Crystal, Symmetry, Method, Predicted VBM–CBM gap [eV]
Hg2Mg2ZnSe5, C2, ML-r2SCAN+rVV10, 1.2
(B4As5H20)(BF4), P-1, ML-r2SCAN meta-GGA, 4.8